Neural-network predictions

Calculations on TaFeSr2O6(100) (space group Fm-3m, cubic) (from the bulk band edges) with ML-HSE06 yield an ionization potential of 5.46 eV. With ML-r2SCAN, we obtain for the (100) surface of Na3Sc(BO3)2 (space group P21/c) (from the bulk band edges) an ionization potential of 5.39 eV. With ML-HSE06, we obtain for GaCa2SbO6(210) (space group Fm-3m, cubic) (from the bulk band edges) an ionization potential of 6.62 eV. Calculations on the (01-1) surface of BiTe2Br4 (space group P-1) (from the bulk band edges) with ML-r²SCAN+rVV10 yield an ionization potential of 6.76 eV. Calculations on Sn2Li6O7(-221) (space group P-1, triclinic) (from the bulk band edges) with ML-r2SCAN yield an ionization potential of 5.98 eV. With ML-r²SCAN+U, we obtain for lanthana(0001) (space group R-3c, rhombohedral) (from the bulk band edges) an ionization potential of 3.73 eV. Calculations on the (213) surface of Ba2Sr2Bi2O (space group I4/mmm) (from the bulk band edges) with ML-r²SCAN+rVV10 yield an ionization potential of 3.02 eV. Calculations on AlFeF5(101) (space group I-42d, tetragonal) (from the bulk band edges) with ML-HSE06 yield an ionization potential of 7.17 eV. Calculations on ordered Hg0.5Zn0.5Te(10-12) (space group P3m1, trigonal) (from the bulk band edges) with ML-r²SCAN+rVV10 yield an ionization potential of 5.13 eV. Calculations on Li4TeO5(11-1) (space group C2/c, monoclinic) (from the bulk band edges) with ML-r2SCAN yield an ionization potential of 6.33 eV. Calculations on Al2GaInS6(10-1) (space group C2/c, monoclinic) (from the bulk band edges) with ML-HSE06 yield an ionization potential of 7.19 eV. With ML-r2SCAN, we obtain for gadolinium indate(121) (space group Pnma, orthorhombic) (from the bulk band edges) an ionization potential of 6.62 eV. With ML-HSE06, we obtain for GaHg2LiS4(110) (space group I-42m, tetragonal) (from the bulk band edges) an ionization potential of 6.69 eV. With ML-r²SCAN+rVV10, we obtain for In2NiSe4(10-12) (space group P-3m1, trigonal) (from the bulk band edges) an ionization potential of 5.22 eV. With ML-HSE06, we obtain for the (221) surface of MgTl3CdBi3P6S23 (space group C2/m) (from the bulk band edges) an ionization potential of 6.46 eV. Calculations on ZnFeSm3S7(10-10) (space group P6_3, hexagonal) (from the bulk band edges) with ML-r2SCAN (remark: 4f levels left out) yield an ionization potential of 5.59 eV. With ML-r2SCAN, we obtain for Sr3Bi2P4O16(100) (space group C2/c, monoclinic) (from the bulk band edges) an ionization potential of 6.01 eV. With ML-HSE06, we obtain for the (120) surface of CsVO3 (space group Pbcm) (from the bulk band edges) an ionization potential of 8.12 eV. With ML-r²SCAN+U, we obtain for MnAgRb2O4(101) (space group Fddd, orthorhombic) (from the bulk band edges) an ionization potential of 3.76 eV. With ML-HSE06, we obtain for MoNiCa2O6(001) (space group P2_1/c, monoclinic) (from the bulk band edges) an ionization potential of 5.55 eV. With ML-HSE06, we obtain for CuFOCl(011) (space group Pmma, orthorhombic) (from the bulk band edges) an ionization potential of 8.31 eV. With ML-r2SCAN, we obtain for the (100) surface of RbAuF3 (space group I4/mcm) (from the bulk band edges) an ionization potential of 6.27 eV. With ML-r2SCAN, we obtain for the (021) surface of ErBiSe4 (space group C2/c) (from the bulk band edges) (remark: 4f levels left out) an ionization potential of 5.41 eV. With ML-r2SCAN, we obtain for CoPb2As2O8(01-1) (space group P-1, triclinic) (from the bulk band edges) an ionization potential of 6.21 eV. Calculations on the (111) surface of YGaO3 (space group P42/mnm) (from the bulk band edges) with ML-r2SCAN yield an ionization potential of 6.76 eV. Calculations on Al2ZnSeS3(001) (space group P2/m, monoclinic) (from the bulk band edges) with ML-HSE06 yield an ionization potential of 6.72 eV. Calculations on the (001) surface of MgCdTe2 (space group P21/m) (from the bulk band edges) with ML-HSE06 yield an ionization potential of 6.00 eV. With ML-r²SCAN+rVV10, we obtain for a (10-2)-oriented surface of monoclinic potassium hexachlorostannate(IV) (from the bulk band edges) an ionization potential of 7.52 eV. Calculations on Np3NiK2O12(110) (space group P-1, triclinic) (from the bulk band edges) with ML-HSE06 yield an ionization potential of 7.07 eV. Calculations on Zn4Se3Cl2(100) (space group I-4m2, tetragonal) (from the bulk band edges) with ML-HSE06 yield an ionization potential of 6.76 eV. With ML-r²SCAN+rVV10, we obtain for CdHg2BaTe4(001) (space group I-42m, tetragonal) (from the bulk band edges) an ionization potential of 5.28 eV. Calculations on V2Gd2Si3O14(221) (space group Pa-3, cubic) (from the bulk band edges) with ML-HSE06 yield an ionization potential of 8.99 eV.